# ML estimates for real and hypothetical materials (not calculations)

* SnAg2Se3 in Cc: ML-r2SCAN+rVV10 and r2SCAN h⁺ polaron eff. mass 0.53 m₀
* Mg4Te3Se in P-43m: ML-r2SCAN+rVV10 and r2SCAN h⁺ polaron eff. mass 1.38 m₀